Machine-learning estimates, not calculations

sapphire (aluminium oxide), defect pair of B incorporated on the Al sublattice and the F interstitial (B_Al–F_i) by ML-estimated HSE06 → binding energy Eb ((B_Al–F_i)³⁻ from B_Al²⁻ + F_i⁻, isolated defects minus complex) 0.06 eV
c-elemental silicon, defect pair of the Mn interstitial and the vanadium interstitial by ML-HSE06 → binding energy Eb ((Mn_i–vanadium_i)⁰ from Mn_i⁰ + vanadium_i⁰, isolated defects minus complex) 1.29 eV
monoclinic HfO2 [P21/c], Te on O's site next to W on Hf's site by ML-HSE06 → binding energy Eb ((Te_O–W_Hf)⁻ from Te_O⁰ + W_Hf⁻, isolated defects minus complex) 1.29 eV